# Predictions of a model fitted to DFT for known or invented materials (not calculations)

We ran ML-r²SCAN on tetragonal Sc₂Ir₃PtSi₄ (space group P-4m2) and found that its real relative permittivity (n² − k²) at 633 nm is -0.9. When non-crystalline Co₆₀Hf₂₀Fe₁₃P₇ is calculated with ML-r²SCAN (remark: a learned potential made the glass), the mean nearest-neighbour bond distance is 2.638 angstrom. When tetragonal Cs₁₀K₅Dy₃O₁₂ (space group P4/n) is calculated with ML-HSE (remark: 4f levels left out), the estimated minimum direct band gap is 3.28 eV. We ran ML-r²SCAN on non-crystalline Zr₆₂Si₂₅B₁₃ (remark: a learned potential made the glass) and found that its average coordination number is 11.5. We ran ML-r2SCAN+SOC on tetragonal Mg₃Zn₃Ga₂Bi₂Se₁₂ (space group P4/mmm) and found that its α (VB spin splitting) is 0.0000 eV Å. When hexagonal Sr₄₂LaAlCu₁₁Re₇ (space group P-6) is calculated with ML-r²SCAN, the transport spin polarization is -8 %. When the point defect Oᵢ in monoclinic SnO₂ (space group C2/m) (optimal growth conditions for forming the defect) is calculated with ML-r2SCAN with HSE06 band edges (remark: further charges may be stable), the formation energy at the VBM for charge state -1 is 6.38 eV. We ran ML-r²SCAN on hexagonal Ti₅C₃ (space group P6₃/mcm) and found that its absorptive part of the interband relative permittivity at 1.5 eV is 22.9. When orthorhombic SrZnCrGeAu (space group Imm2) is calculated with ML-r²SCAN, the minimum plasma frequency is 2.13 eV. We ran ML-r2SCAN+U+rVV10 on trigonal Cs₃PbMn₂Br₉ (space group P-3m1) and found that its hole effective mass in the ab plane is 1.15 m_e. When hexagonal MgMn₂Se₃ (space group P6₃/mcm) is calculated with ML-r2SCAN and r2SCAN+rVV10, the max. polar LO freq. is 285 1/cm. We ran ML-r2SCAN+rVV10 with HSE06 band edges on the point defect Se_Te in monoclinic Ag₂Al₂TeSe₃ (space group C2) (optimal growth conditions for forming the defect) (remark: further charges may be stable) and found that its formation energy at the VBM for charge state 0 is 0.02 eV. We ran ML-r²SCAN on Ba2Ca2O2SeS (space group P3m1) and found that its h⁺ polaron binding energy is 144 meV. When monoclinic Y₂CuB₄O₁₀ (space group P2₁/c) is calculated with ML-r²SCAN, the ⟨ω_ph⟩ is 559 1/cm. We ran ML-r²SCAN on monoclinic Ra₅(AsO₄)₂(SnO₄)Sn (space group Pm) and found that its C13 is 36 GPa. We ran ML-r2SCAN with HSE06 band edges on the point defect Cl_O in tetragonal TiSiO₄ (space group I4₁/a) (optimal growth conditions for forming the defect) (remark: further charges may be stable) and found that its formation energy at the VBM for charge state 0 is 3.02 eV. When monoclinic SnSbTmS₄ (space group P2₁) is calculated with ML-HSE (remark: 4f levels left out), the estimated lowest direct energy gap with spin–orbit effects is 1.90 eV. We ran ML-r2SCAN+rVV10 on rhombohedral Zn₃SnI₈ (space group R-3m) and found that its electron DOS effective mass is 0.75 m_e. When monoclinic Ca₂VFeRuF₉ (space group P2₁/m) is calculated with ML-HSE, the n is 1.622. We ran ML-r²SCAN on orthorhombic Sc₈Zn₃CdSb₄ (space group Cmcm) (remark: probably metallic, and in good metals electrons carry most of the heat) and found that its glass limit of κ_lat is 0.725 W m⁻¹ K⁻¹. We ran ML-r²SCAN on orthorhombic Ge₂TiO₆ (space group Ibam) and found that its energy of the next conduction band above the lowest one is 0.04 eV. We ran ML-r²SCAN on cubic Li₉NO₃ (space group Pm-3m) and found that its bulk-to-shear modulus ratio is 1.157. When orthorhombic Zr₃Mn₂Ga₆ (space group Pmmn) is calculated with ML-r²SCAN, the v_m is 3.54 km s⁻¹. When rhombohedral RbCu₂Br₂ (space group R-3m) is calculated with ML-r²SCAN, the F_vib(200 K) is -24.3 meV/atom.